Machine-learning estimates for materials that may not exist:

ML-r2SCAN run on CrInS₆TeZn [C2, no. 5] finished: electronic permittivity by r2SCAN = 8.4
ML-HSE06, on the structure from r2SCAN run on K2Mn3S4 [Pmma] finished: electronic permittivity = 4.20